Rough figures, taken from calculations and perturbed at random

Task: estimate the approximate HSE06 result for La on Hf's site next to Sc on Hf's site in HfO2 (Pca21) (remark: the host may rearrange around La_Hf–Sc_Hf(0)).
Answer: thermodynamic 0/-2 level above the valence band 1.4 eV

Q: What does approximate HSE06 give for In on the Ga site beside As substituting for Ga in zinc-blende GaAs?
A: The (+1/0) level measured from the valence band maximum is 0.83 eV.

Task: estimate the approximate HSE06 result for Ta at a Zr site paired with Y at a Zr site in baddeleyite (ZrO2).
Answer: location of ε(0/-1) above the valence band edge 4.57 eV

Q: What does approximate HSE06 give for B substituting for Si adjacent to an empty O lattice site in orthorhombic Si2N2O (remark: the host may rearrange around B_Si–v_O(-3); B_Si–v_O(-3) may not be converged; at or just beyond a band edge in HSE06)?
A: The E(-1/-3) − E_VBM is 7.28 eV.

Q: What does approximate HSE06 give for P on C's site next to a vacancy of Si in 4H-SiC (remark: P_C–v_Si can rearrange into a lower defect)?
A: The transition level above valence band (-2/-3) is 2.75 eV.

Q: What does approximate HSE06 give for substitutional calcium on the yttrium sublattice next to a nitrogen atom occupying an oxygen site in bixbyite Y2O3?
A: The E(-1/-2) − E_VBM is 2.69 eV.